Please note that all values here are machine-learned estimates of the indicated method's results, not actual calculations or measurements. Some random noise has been added.

Estimated HSE06 hybrid DFT | a monovacancy with four Zn substituted in its first shell in silicon-I after capturing an interstitial Mn atom | interstitial trapping energy (energy before capture minus energy after, neutral charge states throughout) | 1.81 eV
The table lists the estimated HSE06 hybrid DFT interstitial-to-cluster binding energy for the defect in α-Ge made by adding one S atom in an interstitial position to a vacancy decorated with three As on adjacent substitutional sites (remark: all defects neutral) as 1.18 eV.
For reference, the estimated HSE06 hybrid DFT incremental binding energy (separate cluster and interstitial minus the combined complex, all neutral) for the defect in silicon made by adding an interstitial Ti atom to a cluster of four Zn substituted next to a vacancy is 1.57 eV.
Our estimated HSE06 hybrid DFT estimate of the complex binding energy (energy released on pairing) for neutral pair from neutral constituents for a defect pair of an interstitial Ni atom and a substitutional In impurity in germanium (Ge) is about 1.2 eV.
Based on estimated HSE06 hybrid DFT, the binding energy Eb for neutral defects (positive if bound) for Cd on Ge's site next to Mg on Ge's site in zinc-blende SiGe (F-43m, an ordered alloy) is estimated at 0.9 eV.
Modelling Sb on Ge's site next to interstitial Ru in zinc-blende SiGe (F-43m, an ordered alloy) with estimated HSE06 hybrid DFT, one finds that the complex binding energy (energy cost of separating the pair) for neutral pair from neutral constituents is 0.88 eV.
The short answer is that the estimated HSE06 hybrid DFT binding energy (positive if they attract) (between neutral defects) for a scandium interstitial defect complexed with a silver interstitial defect in zincblende Si0.5Ge0.5 (No. 216, ordered arrangement of the alloy atoms) is 0.7 eV.
The estimated HSE06 hybrid DFT data give the binding energy (positive if they attract) (between neutral defects) for the B-Na pair (B_Ge–Na_i) in α-germanium as 0.66 eV.
Checked the estimated HSE06 hybrid DFT pair binding energy for neutral defects (positive means attraction) for the strontium-iron pair (Sr_Si–Fe_Ge) in zinc-blende Si0.5Ge0.5 (ordered alloy structure) and got 1.71 eV.
Next is Au on Ge's site next to interstitial Na in diamond-cubic Ge (Fd-3m), where estimated HSE06 hybrid DFT puts the binding energy (positive if they attract) (between neutral defects) at 1.2 eV.
With exchange and correlation described by estimated HSE06 hybrid DFT, the E_bind for neutral defects (energy cost of separating the pair) for the V_Ge–Co_Si center in zinc-blende SiGe (ordered alloy) is 2.0 eV.
Estimated HSE06 hybrid DFT puts the incremental binding energy (separate cluster and interstitial minus the combined complex, all neutral) for a single Ag interstitial bound to a vacancy decorated with two Zn on adjacent substitutional sites in Ge (germanium) at 3.0 eV.
In the estimated HSE06 hybrid DFT description of the Ta-Zr pair (Ta_Ge–Zr_Ge) in zinc-blende SiGe (long-range-ordered alloy), the E_bind (neutral pair from neutral constituents, positive = bound) is 1.1 eV.
